Machine-learning estimates, not calculations

surrogate r2SCAN+rVV10 run on C2/m TiO(201) on Pm-3m CsAu(110) (remark: this method failed a lab check: work of separation) finished: work of separation = 1 J/m²
surrogate r2SCAN+rVV10 run on P-6m2 TaN(10-11) on P4/mbm V3B2(110) finished: work of separation = 5.89 J/m²
surrogate r2SCAN+rVV10 run on CsCl-type TbZn(110)/Chevrel-phase Mo3Te4(01-12) interface finished: work of separation = 1.86 J/m²
surrogate r2SCAN+rVV10 run on matlockite-type lead fluorobromide (001)/antifluorite potassium telluride (111) interface finished: work of separation = 0.17 J/m²
surrogate r2SCAN+rVV10 run on tetragonal Y2BiO2(103)/cubic argon(100) interface (remark: this method failed a lab check: work of separation) finished: work of separation = 0.17 J/m²
surrogate r2SCAN+rVV10 run on hexagonal manganese antimonide (10-10)/rhombohedral NaInSe2(11-20) interface (remark: this method failed a lab check: work of separation) finished: work of separation = 0.9 J/m²
surrogate r2SCAN+rVV10 run on R-3m MoB2(10-11) on P42/mnm TiO2(100) (remark: this method failed a lab check: work of separation) finished: work of separation = 2.27 J/m²
surrogate r2SCAN+rVV10 run on Fd-3m LiZn(111) on I41/amd Sn(100) finished: work of separation = 1.18 J/m²
surrogate r2SCAN+rVV10 run on cubic TiIr3(110)/cubic lithium bromide (110) interface (remark: this method failed a lab check: work of separation) finished: work of separation = 1.09 J/m²
surrogate r2SCAN+rVV10 run on Fm-3m DyH2(110) on Pnnm OsP2(010) (remark: this method failed a lab check: work of separation) finished: work of separation = 2.13 J/m²
surrogate r2SCAN+rVV10 run on silver(111) deposited on zinc blende-type boron nitride (110) (remark: this method failed its lab check) finished: work of separation = 0.94 J/m²
surrogate r2SCAN+rVV10 run on monoclinic tantalum trisulfide (10-1)/WC-type zirconium monotelluride (10-11) interface finished: work of separation = 1.43 J/m²
surrogate r2SCAN+rVV10 run on tetragonal manganese aluminum (001)/perovskite calcium stannate (001) interface (remark: this method failed a lab check: work of separation) finished: work of separation = 2.5 J/m²
surrogate r2SCAN+rVV10 run on fcc copper(110)/tetragonal trinickel phosphide (110) interface finished: work of separation = 2.91 J/m²
surrogate r2SCAN+rVV10 run on skutterudite iridium triarsenide (110)/cubic barium stannate (110) interface finished: work of separation = 1.76 J/m²
surrogate r2SCAN+rVV10 run on Pm-3m ErMg(111) on Im-3m W(111) finished: work of separation = 3.76 J/m²
surrogate r2SCAN+rVV10 run on chalcopyrite copper indium telluride (110)/tetragonal Cu2CdSiTe4(110) interface finished: work of separation = 0.72 J/m²
surrogate r2SCAN+rVV10 run on tetragonal zinc gallium telluride (100)/half-Heusler LiAlSi(100) interface finished: work of separation = 1.94 J/m²
surrogate r2SCAN+rVV10 run on orthorhombic zirconium monosilicide (001)/rocksaline MgMoN2(10-10) interface (remark: this method failed a lab check: work of separation) finished: work of separation = 1.59 J/m²
surrogate r2SCAN+rVV10 run on trigonal magnesium chloride (0001)/monoclinic HgCdO2(010) interface finished: work of separation = 0.28 J/m²
surrogate r2SCAN+rVV10 run on Pm-3m TiRu(100) on Pnnm RuP2(001) (remark: this method failed a lab check: work of separation) finished: work of separation = 4.16 J/m²
surrogate r2SCAN+rVV10 run on cobalt(0001) deposited on tin dioxide (101) (remark: this method failed a lab check: a work of adhesion's change between two substrates) finished: work of separation = 2.33 J/m²
surrogate r2SCAN+rVV10 run on P-6m2 NbN(10-11) on Pmn21 AgCu2PS4(010) (remark: this method failed a lab check: work of separation) finished: work of separation = 2.43 J/m²
surrogate r2SCAN+rVV10 run on cubic zirconium dodecaboride (110)/cubic Pd16S7(110) interface finished: work of separation = 3.24 J/m²